# ML estimates (not first-principles results)

With ML-DFT (r2SCAN), we obtain for BaNaLiSiO4 (space group P321) a modulus of elasticity in shear of 43 GPa.
Calculations on ZnRh2SnO6 (space group P-1) with ML-r²SCAN and r²SCAN+rVV10 yield a high-frequency dielectric constant of 6.3.